1. Mn2CaF6 (P-31m): ML-DFT-r2SCAN bulk modulus B 79 GPa